ML-HSE06 gives cubic Y4Zr3CrN9 in P4_132, No. 213 a theoretical density of 6.11 g cm⁻³.
ML-r2SCAN predicts that triclinic Ni3MgZr2 in P1, No. 1 has a theoretical density of 6.84 g cm⁻³.